These calculated values have been blurred a little, so none is exact

| Crystal | Space group | Case | Method | Remark | Result |
|---|---|---|---|---|---|
| silicon | - | C_Si–C_Si complex | approximate HSE06 | - | (0/1-) charge transition level above the VBM 0.51 eV |
| zirconium silicate | I41/amd | interstitial Br (Br_i) diffusion, zircon-type, q = -1 | approximate HSE06 | In r2SCAN a form with the displaced host atom further from the guest, or the host further rearranged, lies up to 1.1 eV below the lowest compact form | ΔEm ([0 0 1] direction) 0.27 eV |
| baddeleyite (zirconia) | - | Ga_Zr–Si_Zr complex | approximate HSE06 | - | binding energy (energy released on pairing) for neutral pair from neutral constituents 1.33 eV |
| monoclinic hafnium oxide | P21/c | La_Hf–N_O complex | approximate HSE06 | - | binding energy (energy released on pairing) for EF = Ev + Eg/2 -0.52 eV |
| α-alumina | - | Ca_Al–Zr_Al complex | approximate HSE06 | - | (1+/0) charge transition level above the VBM 0.68 eV |
| titanium dioxide | P42/mnm | interstitial Ag (Ag_i) diffusion, rutile, q = +2, unpaired electrons: 1 | approximate HSE06 | The test that the top is a first-order saddle didn't settle | ΔEm ([0 0 1] direction) 1.02 eV |
| HZO | Pc | Mg_Hf–Y_Hf complex, an ordered alloy | approximate HSE06 | the host may rearrange around Mg_Hf–Y_Hf(+1); Mg_Hf–Y_Hf can rearrange into a lower defect; the host may rearrange around Mg_Hf(+1); a lower state of Mg_Hf(+1) may be missing | binding energy (energy released on pairing) for Mg_Hf^• + Y_Hf^× → (Mg_Hf–Y_Hf)^• 0.65 eV |
| 4H-silicon carbide | P63mc | C_Si–O_i complex | approximate HSE06 | C_Si–O_i can rearrange into a lower defect | binding energy (energy released on pairing) for neutral pair from neutral constituents 0.9 eV |